Zn$_{5}$N$_{3}$ (zinc nitride) (space group R$\bar{3}$m, #166) | ML-r²SCAN | estimated band gap 0.0 eV
Ni in Ti at 600 K | ML-r²SCAN | free energy of segregation to grain boundaries -0.6 eV
Bi2 Ge4 S2 Se5 (space group Cm, #8) | ML-r²SCAN | estimated band gap 0.6 eV
Sr$_{5}$Nb$_{4}$O$_{15}$ (strontium niobium oxide) (space group P$\bar{3}$m1, #164), (0001) face | ML-r²SCAN | ionization potential 5.5 eV
Al$_{2}$WO$_{6}$ (aluminum tungsten oxide) (space group P4$_{2}$/mnm, #136), (110) face | ML-r²SCAN+U | ionization potential 7.9 eV
LaC2 on ZnS(001) | ML-r²SCAN | interface energy -1.2 J/m²
Mg2 S1 Se1 (space group P3m1, #156), nitrogen dopant on a sulfur site | ML-HSE06 (remark: further charges may be stable) | transition level above valence band (+1/0) 0.5 eV
K$_{3}$AgPu$_{2}$S$_{6}$ (potassium silver plutonium sulfide) (space group C2/m, #12) | ML-r²SCAN+rVV10 | mean electron effective mass 12 electron masses
I4/mcm CuAl2(110) on Pnma YF3(010) | ML-r²SCAN+rVV10 (remark: this method failed a lab check) | work of separation 0.4 J/m²
amorphous Te$_{39}$S$_{28}$As$_{19}$Se$_{14}$ | ML-r²SCAN+D3 (remark: a learned potential made the glass) | formation energy 0.0 eV/atom
gallium(III) fluoride (space group R$\bar{3}$c, #167), (01$\bar{1}$2) face | ML-r²SCAN+U | surface energy 0.9 J/m²
As6 B3 C1 Hf12 P2 Th4 (space group Cmcm, #63), (023) face | ML-r²SCAN | work function 3.6 eV